Values estimated by a neural network for materials that may not exist (not calculations)

We ran ML-DFT (r2SCAN) on LiGaO2 in I-42d, #122 (temperature: 300) and found that its average lattice thermal conductivity κL at room temperature without isotope scattering (Boltzmann transport equation, r2SCAN) is 27.1 W/(m K). We ran ML-r2SCAN+U on Dy2VO5 in Pnma, #62 (temp. 300 K) and found that its isotopically pure lattice thermal conductivity is 7.3 W/(m K). We ran ML-DFT (r2SCAN) on MgZnTe2 in P2_1, #4 (temp. 300 K) and found that its isotopically pure lattice thermal conductivity is 6.0 W/(m K). We ran ML-DFT (r2SCAN) on C28H30O2S2 in P-1, #2 (temp. 300 K) and found that its isotopically pure lattice thermal conductivity is 1.62 W/(m K). We ran ML-DFT (r2SCAN) on BeSi2O5 in P2/c, #13 (temp. 300 K) and found that its isotopically pure lattice thermal conductivity is 10.0 W/(m K). We ran ML-r2SCAN+U on CrRhTeO6 in C2/c (at 300 K) and found that its isotopically pure lattice thermal conductivity is 21.8 W/(m K). We ran ML-r2SCAN+U on GaMnCo2F8 in C2/m, #12 (temp. 300 K) and found that its isotopically pure lattice thermal conductivity is 4.7 W/(m K). When Al2InGaO6 in P2_1/m, #11 (temperature: 300) is calculated with ML-DFT (r2SCAN), the average lattice thermal conductivity κL at room temperature without isotope scattering (Boltzmann transport equation, r2SCAN) is 13.7 W/(m K).